Surrogate-model predictions

α-Al2O3 (R-3c), Lu on Al's site next to Y on Al's site
functional: estimated HSE06
binding energy of the complex for Lu_{Al}× + Y_{Al}• -> (Lu_{Al}–Y_{Al})• (isolated defects minus complex): 0.26 eV

c-boron arsenide, defect pair of Na at the B position and Fe at an interstitial site
functional: surrogate HSE06
binding energy of the complex for EF at midgap (isolated defects minus complex): 1.87 eV

beta-silicon nitride (P6_3/m), defect pair of Ba at the Si position and Hf at the Si position
functional: ML-HSE06
binding energy of the complex for Ba_{Si}′′ + Hf_{Si}× -> (Ba_{Si}–Hf_{Si})′′ (isolated defects minus complex): 0.45 eV

wurtzite BeO (P63mc), Sc on Be's site next to W on Be's site
functional: ML-HSE06
binding energy of the complex for neutral defects (isolated defects minus complex): 1.9 eV

hafnon (hafnium orthosilicate), defect pair of P at the Si position and Re at the Si position
functional: surrogate HSE06
binding energy of the complex for P_{Si}′ + Re_{Si}× -> (P_{Si}–Re_{Si})′ (isolated defects minus complex): 0.86 eV

diamond cubic silicon, defect pair of Cr at an interstitial site and Fe at an interstitial site
functional: surrogate HSE06
binding energy of the complex for EF at the VBM (isolated defects minus complex): 0.14 eV

germanium-I, defect pair of substitutional Zn and Ni at an interstitial site
functional: estimated HSE06
binding energy of the complex for EF at the VBM (isolated defects minus complex): 0.74 eV

sphalerite zinc telluride, defect pair of Na at the Zn position and Cl at an interstitial site
functional: ML-predicted HSE06
binding energy of the complex for neutral defects (isolated defects minus complex): 1.3 eV

alpha-stannous oxide, defect pair of Ta at the Sn position and Cr at an interstitial site
functional: estimated HSE06
binding energy of the complex for Ta_{Sn}• + Cr_{i}• -> (Ta_{Sn}–Cr_{i})•• (isolated defects minus complex): -0.05 eV

HfZrO4 (HZO) (Pc), defect pair of As at the O position and Ti at the Zr position, compositionally ordered alloy
functional: ML-HSE06
binding energy of the complex for EF at midgap (isolated defects minus complex): 0.66 eV

hexagonal germanium oxide, defect pair of Mn at the Ge position and vanadium at an interstitial site
functional: ML-predicted HSE06
binding energy of the complex for neutral defects (isolated defects minus complex): 2.65 eV

zinc-blende gallium(III) phosphide, defect pair of Li at an interstitial site and Li at an interstitial site
functional: ML-HSE06
binding energy of the complex for EF at midgap (isolated defects minus complex): -0.31 eV

zinc-blende cadmium telluride, defect pair of Ag at the Cd position and Te on the Cd site
functional: surrogate HSE06
binding energy of the complex for neutral defects (isolated defects minus complex): 0.09 eV

baddeleyite (zirconium oxide), defect pair of Ga at the Zr position and W at the Zr position
functional: ML-estimated HSE06
binding energy of the complex for Ga_{Zr}• + W_{Zr}•• -> (Ga_{Zr}–W_{Zr})••• (isolated defects minus complex): 0.05 eV

quartz (silicon dioxide) (P3_221), defect pair of Sb at the Si position and an O interstitial
functional: ML-estimated HSE06
binding energy of the complex for neutral defects (isolated defects minus complex): 2.86 eV

wurtzite zinc(II) oxide (P6_3mc), defect pair of C at the Zn position and Cl at an interstitial site
functional: ML-HSE06
binding energy of the complex for C_{Zn}× + Cl_{i}• -> (C_{Zn}–Cl_{i})• (isolated defects minus complex): 1.62 eV

diamond (carbon), defect pair of substitutional H and substitutional P
functional: ML-estimated HSE06
binding energy of the complex for EF at the CBM (isolated defects minus complex): 4.8 eV

monoclinic hafnium dioxide, defect pair of Sc at the Hf position and Ta at the Hf position
functional: ML-HSE06
binding energy of the complex for Sc_{Hf}× + Ta_{Hf}• -> (Sc_{Hf}–Ta_{Hf})• (isolated defects minus complex): 0.07 eV

zinc-blende gallium antimonide (F-43m), defect pair of Cl at the Sb position and Zn at the Ga position
functional: ML-HSE06
binding energy of the complex for Cl_{Sb}× + Zn_{Ga}′ -> (Cl_{Sb}–Zn_{Ga})′ (isolated defects minus complex): 0.43 eV

A-lanthanum(III) oxide, defect pair of Ag at the La position and Hf at the La position
functional: ML-estimated HSE06
binding energy of the complex for Ag_{La}′′ + Hf_{La}• -> (Ag_{La}–Hf_{La})′ (isolated defects minus complex): 0.53 eV

zircon (ZrSiO4), defect pair of I at the O position and K at the Si position
functional: ML-estimated HSE06
binding energy of the complex for I_{O}• + K_{Si}′′′ -> (I_{O}–K_{Si})′′ (isolated defects minus complex): 2.35 eV

beta-gallia, defect pair of Sc at the Ga position and Ta at the Ga position
functional: surrogate HSE06
binding energy of the complex for Sc_{Ga}× + Ta_{Ga}× -> (Sc_{Ga}–Ta_{Ga})× (isolated defects minus complex): 0.15 eV

2H-tungsten diselenide, defect pair of Cu at the W position and Ti at the W position
functional: ML-HSE06
binding energy of the complex for neutral defects (isolated defects minus complex): 0.57 eV

zinc-blende GeSi (F-43m), defect pair of N at the Si position and P at the Si position, compositionally ordered alloy
functional: ML-HSE06
binding energy of the complex for N_{Si}× + P_{Si}• -> (N_{Si}–P_{Si})• (isolated defects minus complex): 0.18 eV